crystal, symmetry, case, functional, remark, transition level above valence band (0/-1) [eV]
LaScO3, Pnma, Mg on La's site, ML-r2SCAN with HSE06 band edges, further charges may be stable, 0.79
F8 Na3 Pa1, #139, F monovacancy (V_F), ML-r2SCAN with HSE06 band edges, further charges may be stable, 7.13
Ba2 O7 Si2 Zn1, #15, K substituting for Ba (K_Ba), ML-r2SCAN with HSE06 band edges, further charges may be stable, 1.35
Cd1 O9 Si4, #188, Cl substituting for O (Cl_O), ML-r2SCAN with HSE06 band edges, further charges may be stable, 4.75
La4 N2 Se3, #15, As substituting for Se (As_Se), ML-r2SCAN+rVV10 with HSE06 band edges, further charges may be stable, 0.95
Ba3 S3 Se1 Sn1, #160, Se monovacancy (V_Se), ML-r2SCAN with HSE06 band edges, further charges may be stable, 1.93
Ca1 Mo1 O4, #88, Nb substituting for Mo (Nb_Mo), ML-r2SCAN with HSE06 band edges, further charges may be stable, 1.41
NbAl4Bi3Te6S4, P42/mmc, interstitial S, ML-HSE06 hybrid DFT, further charges may be stable, 0.66
RbTmO2, R-3m, Rb vacancy, ML-r2SCAN with HSE06 band edges, further charges may be stable; 4f levels left out, 0.86
CsSnSe3, P-1, Cl on Se's site, ML-HSE06 hybrid DFT, further charges may be stable, 1.49
Ag4MoO5, P-1, Nb on Mo's site, ML-DD-RSH-CAM, further charges may be stable, 0.77
Sc2O3, C2/m, N on O's site, ML-r2SCAN with HSE06 band edges, further charges may be stable, 1.72
S2 Si1, #14, Al substituting for Si (Al_Si), ML-HSE06 hybrid DFT, further charges may be stable, 0.76
Cu1 In1 Mg2 S4, #121, Mo substituting for Mg (Mo_Mg), ML-HSE06 hybrid DFT, further charges may be stable, 2.41
Hf1 O2, #29, Al substituting for Hf (Al_Hf), ML-r2SCAN with HSE06 band edges, further charges may be stable, 1.08
Ge3TeSe2, P3m1, Ga on Ge's site, ML-r2SCAN+rVV10 with HSE06 band edges, further charges may be stable, 0.07
Ca3 O8 V2, #15, interstitial O (O_i), ML-r2SCAN with HSE06 band edges, further charges may be stable, 2.87
Na5WSbS8, Pnc2, Cl on S's site, ML-HSE06 hybrid DFT, further charges may be stable, 1.91
Al1 B6 O18 Sc1 Sr6, #148, Mg substituting for Al (Mg_Al), ML-r2SCAN with HSE06 band edges, further charges may be stable, 1.40
Au1 Se2 Y1, #113, Se monovacancy (V_Se), ML-DD-RSH-CAM, further charges may be stable, 1.43
NaBaAgSiTe4, I-4, Al on Na's site, ML-DD-RSH-CAM, further charges may be stable, 1.62
Be1 O8 Si2 Sr3, #139, interstitial Si (Si_i), ML-r2SCAN with HSE06 band edges, further charges may be stable, 4.72
Ag1 Al1 S2, #115, N substituting for S (N_S), ML-HSE06 hybrid DFT, further charges may be stable, 0.62
Cd2 Hg1 Te3, #36, Li substituting for Hg (Li_Hg), ML-HSE06 hybrid DFT, further charges may be stable, 0.03
Bi1 Cs2 F6 Li1, #225, antisite Li on the F sublattice (Li_F), ML-HSE06 hybrid DFT, further charges may be stable, 4.75
Sm2Ti2O5S2, I4/mmm, N on O's site, ML-HSE06 hybrid DFT, further charges may be stable; 4f levels left out, 0.03
low-temperature Ru2Ge3, -, Sb substituting for Ge (Sb_Ge), ML-r2SCAN with HSE06 band edges, further charges may be stable, 0.79
Ga2 Te3, #9, Sn substituting for Ga (Sn_Ga), ML-DD-RSH-CAM, further charges may be stable, 1.01
ordered Mg0.75Zn0.25S, #115, antisite Zn on the S sublattice (Zn_S), ML-r2SCAN+rVV10 with HSE06 band edges, further charges may be stable, 3.69
Br3 H4 N1 V1, #173, N monovacancy (v_N), ML-DD-RSH-CAM, further charges may be stable, 3.11
Al1 F1 N2 Ra2, #62, antisite Al on the N sublattice (Al_N), ML-HSE06 hybrid DFT, further charges may be stable, 1.77